Properties predicted by machine learning for materials that may not exist:

Crystal  Space group  Case  Theory  Result
Al9 Au2 Cd3 In2 Ni5  P-6m2, no. 187  -  ML-r2SCAN  width of the photon-energy range with hyperbolic dispersion 0.000 eV
Ca1 Cd3 Cl4 F4  R-3m, no. 166  -  ML-r2SCAN+rVV10 shifted to the HSE06 gap  direct absorption edge (α = 1 μm⁻¹) 5.30 eV
AgVO2(TeO3)  P-1  -  ML-r2SCAN shifted to the HSE06 gap  ideal solar cell efficiency for a 0.5 μm thick absorber with direct absorption only 3.6 %
As1 Ge1 Hf4 Sb2  P-3m1, no. 164  -  ML-r2SCAN  total DOS at the Fermi energy calculated with SOC 0.369 per eV per atom
BaNi2Al3  Cmcm  -  ML-r2SCAN  volume-normalized absorption cross section of a small nanosphere in water (700–1350 nm) 6.72 μm²/μm³
Ga1 Ra2 Zn2  C2/c, no. 15  -  ML-r2SCAN  volume-normalized absorption cross section of a small nanosphere in water (700–1350 nm) 5.50 μm²/μm³
Ag2 As1 O6 Tb2  C2/m, no. 12  (13-1) slab  ML-r2SCAN  mean tensile surface stress (τ_11 + τ_22)/2 0.80 N/m
Mn2CoIr5  Amm2  -  ML-r2SCAN  minimum plasma frequency 2.86 eV
Rb6CdCl8  Fm-3m  -  ML-r2SCAN+rVV10  valence-band density-of-states effective mass 22.1 m0
Ag2 S3 Se1 Sn1 Sr1  P1, no. 1  -  ML-r2SCAN with spin–orbit coupling  spin-splitting energy ΔE (VB) 0.00 meV
Ca1 Hf1 O6 Sb2  R3, no. 146  -  ML-r2SCAN  maximum energy harvesting figure of merit 31.46 GPa
Ir2 Nb1 Zn1  I4/mmm, no. 139  -  ML-r2SCAN  reflectivity at the dip wavelength 51.2 %
Y2IrAuGa4  Amm2  -  ML-r2SCAN  minimum plasma frequency 3.03 eV
LiSc2TaO6  Pnnm  -  ML-r2SCAN  crystal density 5.47 g cm⁻³
Al3 Eu6 F4 Sn2  I-4m2, no. 119  -  ML-r2SCAN  total density of states (TDOS) at E_F 0.528 per eV per atom
SrPdF6  R-3  -  ML-r2SCAN  splitting of the top two valence bands 0.016 eV